Within ML-r²SCAN+rVV10, ScCaAsF2 in P3m1, trigonal is found to have a vm of 3.62 km/s.
Ba2As3O6Cl in Pnma was studied in ML-r²SCAN+rVV10 shifted to the HSE06 gap, where its estimated energy difference ΔE (absorption onset minus band gap) equals 0.163 eV.
CsPt2Se3 in P-3m1 was studied in ML-r²SCAN+rVV10 shifted to the HSE06 gap, where its lowest photon energy with direct absorption coefficient α_dir ≥ 10 μm⁻¹ equals 2.01 eV.
Within ML-r²SCAN, Ta2CrMn5B2 in C2 is found to have a DOS at EF of 0.556 per eV per atom.